{"formula": "monoclinic dizinc pyrophosphate", "sg": "C2/m", "xc": "ML-DFT-HSE06", "birefringence": 0.032}
{"formula": "tetragonal SrAl₂F₈", "sg": "I422", "xc": "ML-DFT-r2SCAN", "highest infrared-active longitudinal optical mode frequency [1/cm]": 795}
{"formula": "PdAs6N2H18Cl2", "sg": "C2/m", "xc": "ML-r2SCAN+rVV10 shifted to the HSE06 gap", "optical absorption edge at 10 μm⁻¹ (direct transitions only) [eV]": 3.44}
{"formula": "monoclinic Ag₃As₂O₇", "sg": "P2/m", "xc": "ML-DFT-r2SCAN", "vib. free energy (50 K) [meV atom⁻¹]": 60.5}